# Properties predicted by machine learning for known or invented materials

amorphous Mo76La24 oxide / ML-r2SCAN with HSE06's shift (remark: a learned potential made the glass; this method failed a lab check) / predicted Tauc gap 4.15 eV
melt-quenched amorphous gallium tantalum yttrium oxynitride (Ga0.68Ta0.26Y0.06O0.898N0.574) / ML-r²SCAN (remark: a learned potential made the glass) / formation energy -1.86 eV/atom
Cu4WO5 (P42/mcm), (111) surface / ML-RPBE / adsorption energy of H by RPBE -0.03 eV
amorphous B0.8Ge0.2O1.6 on Si / ML-r2SCAN with hybrid band edges (remark: a learned potential made the glass; this method failed a lab check) / electron barrier 2.89 eV
CrBr2 (101) surface (No. 58), from the bulk band edges / ML-HSE / ionization energy 6.72 eV
NdZnPO (P4/nmm), Li on Zn's site / ML-DD-RSH-CAM (remark: further charges may be stable; 4f levels left out) / transition level above valence band (0/-1) 0.00 eV
RhMg11 (110) surface (No. 141) / ML-r²SCAN / surface energy 0.84 J/m²
Ge3AsSe4 (100) surface (No. 44) / ML-r2SCAN+rVV10 / work function 4.69 eV
C2/m As2Te3(100) on P-3m1 PtS2(0001) / ML-r2SCAN+rVV10 with HSE06 band edges / valence offset (film less substrate) 0.62 eV
ZrSc3Cu3Au (No. 149), neutral V_Sc defect, Sc-rich / ML-r²SCAN / formation energy 2.09 eV
NaTl(SO4)2 (No. 12) / ML-HSE / predicted band gap 3.73 eV
melt-quenched amorphous silicon aluminum oxynitride (Si0.63Al0.37O1.232N0.389) / ML-r²SCAN (remark: a learned potential made the glass) / formation energy -2.46 eV/atom
melt-quenched amorphous Hf0.81W0.13Sn0.06O2.13 / ML-r2SCAN with HSE06's shift (remark: a learned potential made the glass; this method failed a lab check) / predicted Tauc gap 4.21 eV
potassium (110)/baddeleyite-structured zirconia (−111) / ML-r2SCAN+rVV10 with HSE06 band edges / electron barrier 0.38 eV
junction between In0.3125Ga0.6875As0.6875P0.3125 and Ga0.1875Al0.8125As on a (110) AlAs substrate / ML-HSE06 + spin-orbit coupling (remark: this method failed a lab check) / hole barrier from the first layer into the second 0.43 eV
NbRh2Se2Mo (101) surface (No. 139) / ML-r²SCAN / work function 4.57 eV
face-centered cubic platinum (111)/tetragonal SrAu2O4 (110) contact / ML-r2SCAN+rVV10 with HSE06 band edges (remark: this method failed a lab check) / electron barrier 1.48 eV
Y3InS4O4 (No. 129) / ML-HSE / predicted band gap 1.69 eV
zirconium silicon selenide/1L-MoTe2 junction / ML-r2SCAN+rVV10 with HSE06 band edges (remark: this method failed a lab check) / electron barrier 1.16 eV
VZn2 (No. 54) / ML-r²SCAN / shear modulus 66 GPa
AsGaTe (Pm) / ML-r2SCAN and r2SCAN+rVV10 / static dielectric constant 10.9
NaLiIrF6 (No. 163) / ML-HSE / electronic permittivity 2.23
GdNb2O6 (No. 2) / ML-r2SCAN+rVV10 / hole mass 6.8 m_e
Ca24Mg7HgO32 (No. 69) / ML-HSE / predicted band gap 3.80 eV